Machine-learning estimates for real and hypothetical materials (not first-principles results)

1. AsO(OH) (C2, monoclinic): ML-r²SCAN ε_ion 3.47
2. BaBi2S4 (R-3m, rhombohedral): ML-r²SCAN and r²SCAN+rVV10 ε_ion 36.8
3. MnGe2O2 (C2/c, monoclinic): ML-r²SCAN ε_ion 8.5
4. Mg2V3O8 (C2/m, monoclinic): ML-r²SCAN+U and HSE06 ε_ion 18.2
5. GdOI (P4/nmm): ML-r²SCAN and HSE06 ε_ion 7.8
6. CH7N5O3 (P-1): ML-r²SCAN ε_ion 1.95
7. NaHoSe2 (R-3m): ML-r²SCAN ε_ion 7.3
8. GaIrV2O8 (C2/m, monoclinic): ML-r²SCAN+U and HSE06 ε_ion 5.8
9. Cu6TaNbSe8 (F-43m): ML-r²SCAN ε_ion 0.283
10. Mn3Cu2O8 (C2/m, monoclinic): ML-r²SCAN+U and HSE06 ε_ion 6.7
11. NaSbS2 (C2/c): ML-r²SCAN and r²SCAN+rVV10 ε_ion 14.9
12. MgTiN2 (Pm, monoclinic): ML-r²SCAN and r²SCAN+rVV10 ε_ion 49